Machine-learning estimates, not calculations

## film of cubic Rh$_{2}$P(110) on tetragonal MnPt(001)
ML-r²SCAN+rVV10 results
work of separation W$_{sep}$: 3.69 J/m²

## film of cubic Co(110) on rhombohedral GeSb$_{2}$Te$_{4}$(0001)
ML-r²SCAN+rVV10 results
remark: this method failed a lab check: work of separation
work of separation W$_{sep}$: 1.74 J/m²

## Pm-3m LiTl(110) on I4/mcm Ta2B(001)
ML-r²SCAN+rVV10 results
work of separation W$_{sep}$: 2.31 J/m²

## film of cubic HgPo(110) on hexagonal Ta$_{4}$AlC$_{3}$(0001)
ML-r²SCAN+rVV10 results
work of separation W$_{sep}$: 2.57 J/m²

## film of tetragonal TaP(001) on hexagonal Ti$_{2}$GaC(0001)
ML-r²SCAN+rVV10 results
work of separation W$_{sep}$: 4.72 J/m²

## film of tetragonal Hf$_{3}$Si$_{2}$(110) on cubic ZrCoBi(110)
ML-r²SCAN+rVV10 results
remark: this method failed a lab check: work of separation
work of separation W$_{sep}$: 3.21 J/m²

## film of trigonal MgBr$_{2}$(0001) on tetragonal CaWO$_{4}$(112)
ML-r²SCAN+rVV10 results
work of separation W$_{sep}$: 0.23 J/m²

## film of hexagonal Tl(0001) on cubic ScAl$_{3}$(111)
ML-r²SCAN+rVV10 results
work of separation W$_{sep}$: 1.3 J/m²

## Pmmn Ag3Sn(001) on P4/nmm CaHBr(001)
ML-r²SCAN+rVV10 results
remark: this method failed a lab check: work of separation
work of separation W$_{sep}$: 0.27 J/m²

## film of cubic Ir$_{2}$P(100) on trigonal Er$_{2}$O$_{2}$Se(01-11)
ML-r²SCAN+rVV10 results
remark: this method failed a lab check: work of separation
work of separation W$_{sep}$: 1.76 J/m²

## film of cubic NbRh$_{3}$(100) on orthorhombic GeSe(100)
ML-r²SCAN+rVV10 results
remark: this method failed a lab check: work of separation
work of separation W$_{sep}$: 2.37 J/m²

## film of cubic TaN(100) on cubic Ca$_{3}$SnO(100)
ML-r²SCAN+rVV10 results
remark: this method failed a lab check: work of separation
work of separation W$_{sep}$: 0.87 J/m²

## Ru(0001) on TiO2(001) (brookite structure)
ML-r²SCAN+rVV10 results
remark: this method failed a lab check: a work of adhesion's change between two substrates
work of separation W$_{sep}$: 1.53 J/m²

## film of rhombohedral NiS(11-20) on cubic Al(111)
ML-r²SCAN+rVV10 results
work of separation W$_{sep}$: 2 J/m²

## P4/mcc NbTe4(100) on Fd-3m ScNi2(110)
ML-r²SCAN+rVV10 results
work of separation W$_{sep}$: 2.31 J/m²

## film of trigonal GaPO$_{4}$(0001) on orthorhombic PbBr$_{2}$(001)
ML-r²SCAN+rVV10 results
work of separation W$_{sep}$: 1.13 J/m²

## VSi-terminated V$_{3}$Si(001)–Y(0001) interface
ML-r²SCAN+rVV10 results
remark: this method has passed no lab check, and failed one on pairs that react
work of separation W$_{sep}$: 3.31 J/m²

## film of orthorhombic PdGe(101) on cubic CsBr(110)
ML-r²SCAN+rVV10 results
remark: this method failed a lab check: work of separation
work of separation W$_{sep}$: 0.52 J/m²

## film of orthorhombic CaAg(001) on rhombohedral Cs$_{2}$O(10-14)
ML-r²SCAN+rVV10 results
remark: this method failed a lab check: work of separation
work of separation W$_{sep}$: 0.94 J/m²

## Al(001) on B-ended Mo2B(001) (CuAl2 structure)
ML-r²SCAN+rVV10 results
remark: this method has passed no lab check, and failed one on pairs that react
work of separation W$_{sep}$: 3.36 J/m²

## film of orthorhombic ZnGeN$_{2}$(010) on tetragonal WO$_{3}$(001)
ML-r²SCAN+rVV10 results
work of separation W$_{sep}$: 0.9 J/m²

## F-43m CuBr(111)A on Fm-3m Li3Sb(111)
ML-r²SCAN+rVV10 results
work of separation W$_{sep}$: 0.74 J/m²

## film of tetragonal Pd$_{4}$S(100) on cubic MgPd(110)
ML-r²SCAN+rVV10 results
work of separation W$_{sep}$: 3.19 J/m²

## film of tetragonal Co$_{2}$B(101) on orthorhombic BiTi$_{8}$O$_{7}$(010)
ML-r²SCAN+rVV10 results
work of separation W$_{sep}$: 3.05 J/m²

## LaOCl(001)–Bi(0001) interface
ML-r²SCAN+rVV10 results
remark: this method failed a lab check: a work of adhesion's change between two substrates
work of separation W$_{sep}$: 0.27 J/m²

## V-terminated SrVO$_{3}$(001)–Na(110) interface
ML-r²SCAN+rVV10 results
remark: this method has passed no lab check, and failed one on pairs that react
work of separation W$_{sep}$: 1.5 J/m²

## film of orthorhombic Ru$_{5}$Si$_{3}$(110) on hexagonal NbSi$_{2}$(10-10)
ML-r²SCAN+rVV10 results
work of separation W$_{sep}$: 4.25 J/m²

## film of hexagonal Ti$_{2}$AlC(0001) on cubic Nb$_{3}$Ge(110)
ML-r²SCAN+rVV10 results
work of separation W$_{sep}$: 4.2 J/m²

## P63/mmc Ta2GaC(0001) on P6/mmm ThNi2(10-10)
ML-r²SCAN+rVV10 results
work of separation W$_{sep}$: 5.22 J/m²

## film of cubic YZn(111) on tetragonal HfO$_{2}$(100)
ML-r²SCAN+rVV10 results
remark: this method failed a lab check: work of separation
work of separation W$_{sep}$: 1.6 J/m²

## film of cubic ZrMo$_{2}$(110) on monoclinic Ga$_{2}$Se$_{3}$(010)
ML-r²SCAN+rVV10 results
remark: this method failed a lab check: work of separation
work of separation W$_{sep}$: 2.69 J/m²

## film of rhombohedral RbDyO$_{2}$(10-14) on cubic BaF$_{2}$(110)
ML-r²SCAN+rVV10 results
work of separation W$_{sep}$: 0.61 J/m²